Calculated results with some random noise added

Crystal & Symmetry & Case & Functional & Remark & Result \\
\hline
α-Al2O3 & - & substitutional Zn on the Al site and Ti at a site normally held by Al on neighbouring sites & approximate HSE06 & - & charge-neutral pair binding energy 3.49 eV \\
β-Ga2O3 & - & S_O substitution paired with S at an O site & approximate HSE06 & - & binding energy with pair and constituents neutral -0.38 eV \\
wurtzite AlN & - & 1NN complex of substitutional Ca on the Al site with substitutional Be on the Al site & approximate HSE06 & - & pair binding energy at total charge 0 1.46 eV \\
rhombohedral perovskite LaAlO3 & - & N_O-V_La complex & approximate HSE06 & - & binding energy (positive if they attract) (N_O(0) + v_La(-3) → N_O–v_La(-3)) -0.28 eV \\
wurtzite GaN & P63mc & 1NN complex of Si at a site normally held by Ga with one C atom in place of a host Ga atom & approximate HSE06 & - & binding energy, neutral complex from neutral partners 0.69 eV \\
quartz-type GeO2 & - & one N atom in place of a host O atom immediately neighbouring the Y-on-Ge substitution & approximate HSE06 & N_O–Y_Ge can rearrange into a lower defect; Y_Ge can rearrange into a lower defect & binding energy of the 0 complex 1.25 eV \\
m-ZrO2 & - & complex of a C atom occupying an O site and substitutional Ca on the Zr sublattice & approximate HSE06 & C_O(+6) may not be converged & fixed-charge binding energy for C_O(+6) + Ca_Zr(-2) → C_O–Ca_Zr(+4) 2.82 eV \\
Ge-I & - & V_Ge vacancy paired with a H_i interstitial & approximate HSE06 & - & energy gain upon v_Ge(-1) + H_i(-1) → v_Ge–H_i(-2) 2.71 eV \\